# Neural-network predictions

compound	functional	remark	conduction-edge offset (barrier for electrons) [eV]
a-La0.6Ga0.4O1.5 deposited on GaN	ML-r2SCAN with hybrid band edges	a learned potential made the glass; this method failed a lab check	1.44
amorphous Ga0.9Zr0.1O1.33N0.15 on GaN	ML-r2SCAN with hybrid band edges	a learned potential made the glass; this method failed a lab check	0.46
a-Ho2O3 deposited on 4H-SiC	ML-r2SCAN with hybrid band edges	a learned potential made the glass; this method failed a lab check; 4f levels left out	-0.27
a-La0.5Tb0.5S1.09N0.27 deposited on Si	ML-r2SCAN with hybrid band edges	a learned potential made the glass; this method failed a lab check; 4f levels left out	1.01
a-Y0.8Hf0.2O1.6 deposited on 4H-SiC	ML-r2SCAN with hybrid band edges	a learned potential made the glass; this method failed a lab check	0.10
amorphous Ga2Mg2O5 on Ge7Sn	ML-r2SCAN with hybrid band edges	a learned potential made the glass; this method failed a lab check	1.68
amorphous B0.8Er0.2O1.5 on 4H-SiC	ML-r2SCAN with hybrid band edges	a learned potential made the glass; this method failed a lab check; 4f levels left out	2.45
a-B0.6La0.4O0.91N0.39 deposited on GaN	ML-r2SCAN with hybrid band edges	a learned potential made the glass; this method failed a lab check	2.26